Approximate values from a learned model for materials that may not exist (not first-principles results)

KNaCd2Br6 [Fdd2, no. 43] / ML-r²SCAN + spin-orbit coupling / r2SCAN gap with the coupling: 3.28 eV
Tl2In3I5 [P4_2/nmc, no. 137] / ML-r²SCAN + spin-orbit coupling / r2SCAN gap with the coupling: 1.27 eV
FrLiLaBr5 [P3, no. 143] / ML-r²SCAN + spin-orbit coupling / r2SCAN gap with the coupling: 3.93 eV
Cd2In3Bi9P8O40 [P6_3/mmc, no. 194] / ML-r²SCAN + spin-orbit coupling / r2SCAN gap with the coupling: 3.10 eV